Estimates for ideal, clean interfaces

P2_1/c Sr2B2O5 (101) deposited on Pnnm OsAs2 (010) by ML-estimated r²SCAN+rVV10 → work of separation 0.42 J/m²
P-3m1 Ti2O (0001) deposited on Pm-3m TlCl (110) by ML-estimated r²SCAN+rVV10 (remark: this method failed a lab check: work of separation) → work of separation 1.68 J/m²